ML-r2SCAN+rVV10 with HSE06 band edges predicts that rock-salt MgO(100) on orthorhombic Bi2TeO5(100) has a valence offset (film less substrate) of -0.15 eV.
ML-r2SCAN+rVV10 with HSE06 band edges predicts that pyrochlore Gd2Ti2O7(110) on monoclinic TaON(100) (remark: 4f levels left out) has a valence offset (film less substrate) of -0.91 eV.
ML-r2SCAN+rVV10 with HSE06 band edges predicts that orthorhombic Sr2Si(100) on α-GaGeTe(0001) has a valence offset (film less substrate) of 0.53 eV.
ML-r2SCAN+rVV10 with HSE06 band edges gives tetragonal RbAlF4(001) on cubic MgS(100), lattice match 2 a valence offset (film less substrate) of -1.35 eV.
ML-r2SCAN+rVV10 with HSE06 band edges gives monoclinic AsS2(100) on monoclinic TaON(100), lattice match 2 a valence offset (film less substrate) of 1.45 eV.
ML-r2SCAN+rVV10 with HSE06 band edges predicts that Pnma TlAgTe(101) on C2/m MnPS3(001) has a valence offset (film less substrate) of 2.17 eV.
ML-r2SCAN+rVV10 with HSE06 band edges predicts that SnSe(100) [Pnma] on cubic GaP(110) has a valence offset (film less substrate) of 0.31 eV.
ML-r2SCAN+rVV10 with HSE06 band edges gives P-3m1 Pr2O3(0001) on Pm-3m SrTiO3(110) (remark: 4f levels left out) a valence offset (film less substrate) of 0.19 eV.
ML-r2SCAN+rVV10 with HSE06 band edges predicts that trigonal BaMg2As2(10-11) on hexagonal CaP(10-10) has a valence offset (film less substrate) of -0.67 eV.
ML-r2SCAN+rVV10 with HSE06 band edges predicts that anti-Ruddlesden-Popper Ca4P2O(001) on tetragonal Pb2ZrTiO6(110) [perovskite (100)] has a valence offset (film less substrate) of 2.37 eV.
ML-r2SCAN+rVV10 with HSE06 band edges predicts that P4/nmm BiOF(001) on Fm-3m PbTe(110) has a valence offset (film less substrate) of -3.14 eV.
ML-r2SCAN+rVV10 with HSE06 band edges gives rhombohedral Bi2Se3(0001) on chalcopyrite AgAlTe2(101), lattice match 2 a valence offset (film less substrate) of -0.58 eV.
ML-r2SCAN+rVV10 with HSE06 band edges predicts that rhombohedral Ga2O3(0001) on tetragonal InGaSb2(100) [zincblende (110)] has a valence offset (film less substrate) of -3.25 eV.
ML-r2SCAN+rVV10 with HSE06 band edges gives Ruddlesden-Popper Ca3Ti2O7(100) on hexagonal ZnO(11-20), lattice match 2 a valence offset (film less substrate) of -0.83 eV.
ML-r2SCAN+rVV10 with HSE06 band edges gives cubic PbSe(100) on rhombohedral RbNdS2(10-11) (remark: 4f levels left out) a valence offset (film less substrate) of 1.68 eV.
ML-r2SCAN+rVV10 with HSE06 band edges predicts that Pna21 ZnCl2(010) on C2/c Ta2O5(100) has a valence offset (film less substrate) of 0.47 eV.
ML-r2SCAN+rVV10 with HSE06 band edges predicts that ferroelectric orthorhombic HfO2(100) on cubic HfO2(110), lattice match 2 has a valence offset (film less substrate) of -0.44 eV.
ML-r2SCAN+rVV10 with HSE06 band edges gives tetragonal BaS3(100) on rhombohedral Sb2TeSe2(0001) a valence offset (film less substrate) of -0.76 eV.
ML-r2SCAN+rVV10 with HSE06 band edges gives monoclinic Ag2SiS3(001) on cubic ZrO2(110) a valence offset (film less substrate) of 1.40 eV.
ML-r2SCAN+rVV10 with HSE06 band edges predicts that rock-salt KF(100) on palmierite-type Ba3P2O8(0001) has a valence offset (film less substrate) of -2.29 eV.
ML-r2SCAN+rVV10 with HSE06 band edges gives cubic SrO(100) on cuprite Cu2O(111) a valence offset (film less substrate) of -1.50 eV.
ML-r2SCAN+rVV10 with HSE06 band edges gives orthorhombic MgTi2O5(001) on cubic MgTe2(110), lattice match 2 a valence offset (film less substrate) of -3.02 eV.
ML-r2SCAN+rVV10 with HSE06 band edges predicts that cubic SrZrO3(110) on monoclinic Ga2Se3(010) has a valence offset (film less substrate) of -2.26 eV.
ML-r2SCAN+rVV10 with HSE06 band edges predicts that hexagonal MoS2(0001) on trigonal Pr2O3(0001), lattice match 2 (remark: 4f levels left out) has a valence offset (film less substrate) of 0.95 eV.
ML-r2SCAN+rVV10 with HSE06 band edges gives orthorhombic Ba2ZnAs2(110) on cubic Dy2O3(110) (remark: 4f levels left out) a valence offset (film less substrate) of 3.55 eV.
ML-r2SCAN+rVV10 with HSE06 band edges gives trigonal Te(10-10) on orthorhombic La3TaO7(110) a valence offset (film less substrate) of 1.93 eV.
ML-r2SCAN+rVV10 with HSE06 band edges gives P63/mmc WSe2(0001) on I4/mmm Bi2O2Se(103) a valence offset (film less substrate) of 0.41 eV.
ML-r2SCAN+rVV10 with HSE06 band edges gives trigonal SiO2(01-11) on rhombohedral CdCN2(01-12) a valence offset (film less substrate) of -2.47 eV.
ML-r2SCAN+rVV10 with HSE06 band edges gives I4/mmm Ba2PbO4(001) on P63/mmc BaAgP(10-10) a valence offset (film less substrate) of -2.56 eV.
ML-r2SCAN+rVV10 with HSE06 band edges gives cubic NaCl(100) on tetragonal Ca4Sb2O(001) a valence offset (film less substrate) of -4.50 eV.
ML-r2SCAN+rVV10 with HSE06 band edges predicts that orthorhombic ZrGeTe4(010) on cubic InAs(100) has a valence offset (film less substrate) of 0.08 eV.
ML-r2SCAN+rVV10 with HSE06 band edges predicts that rhombohedral RbNdS2(0001) on tetragonal AlInAs2(100) [zincblende (110)] (remark: 4f levels left out) has a valence offset (film less substrate) of 0.94 eV.